Estimated by a model fitted to DFT

cubic HfN(100) on a hexagonal C(0001) substrate was studied in ML-predicted r2SCAN+rVV10, where its work of separation per unit area equals 0.77 J/m2.
tetragonal NbAs(103) on an orthorhombic TlF₃(101) substrate was studied in ML-predicted r2SCAN+rVV10 (remark: this method failed a lab check: work of separation), where its work of separation per unit area equals 2.29 J/m2.
Within ML-predicted r2SCAN+rVV10, tetragonal Sn(101) on a CrB-type TaB(111) substrate is found to have a work of separation per unit area of 2.4 J/m2.
Rh(111) on MgCO3(10−14) (calcite structure) was studied in ML-predicted r2SCAN+rVV10 (remark: this method failed a lab check: a work of adhesion's change between two substrates), where its interface separation energy equals 0.64 J/m2.
fcc Al(110) on a tetragonal NdOBr(001) substrate was studied in ML-predicted r2SCAN+rVV10 (remark: this method failed a lab check: work of separation), where its work of separation per unit area equals 0.28 J/m2.
fcc Ac(111) on an α-Li₃N(10-10) substrate was studied in ML-predicted r2SCAN+rVV10 (remark: this method failed a lab check: work of separation), where its work of separation per unit area equals 0.84 J/m2.
Within ML-predicted r2SCAN+rVV10, β′-NbRu(111) on a tetragonal ZrAl₃(101) substrate is found to have a work of separation per unit area of 4.41 J/m2.
monoclinic Pt₃Si(10-1) on a cubic SrF₂(110) substrate was studied in ML-predicted r2SCAN+rVV10 (remark: this method failed a lab check: work of separation), where its work of separation per unit area equals 1 J/m2.